Estimates, from a fitted model

For each compound: ML-estimated volume per atom [Å³ per atom]; ML-estimated compression modulus [GPa]; ML-estimated heat conductivity [W m⁻¹ K⁻¹]; ML-estimated Debye temperature θ_D [kelvin]; ML-estimated linear thermal expansion coefficient [10⁻⁶/K]
CdS3Se is 23.4 32.9 0.99 220 13.8
HoPdSi2 is 17.37 124 21.6 360 11.6
Na7FeH2C4O12F4 is 11.67 46.9 1.98 400 19.8
AgNaSe3Zr (#63) is 23.4 41.0 0.69 190 18.1
K5Cu3F11 is 14.95 41.4 1.88 330 22.0
Ga3Pb2CO8 is 13.37 80 1.37 300 11.7
BaCdO5Sm2 is 15.64 112 1.69 350 11.5